compound  symmetry  theory  bulk modulus [GPa]
BaCaMnZnO8  I41/amd  ML-r2SCAN+U  84
monoclinic Be4Al7YO16  Pm, No. 6  ML-r2SCAN+U  217
monoclinic ordered MgSn0.5Ge0.5P2  Pc, No. 7  ML-r2SCAN+rVV10  67
HfZr2NbN4  P2/m  ML-r2SCAN  280
tetragonal Nb3WS2  P4mm, No. 99  ML-r2SCAN  92
triclinic Hf6H6LaNO8S  P-1, No. 2  ML-r2SCAN+rVV10  145
triclinic BaGa2(P2O7)2  P-1, No. 2  ML-r2SCAN  74
orthorhombic perovskite KHgF3  -  ML-r2SCAN  47.6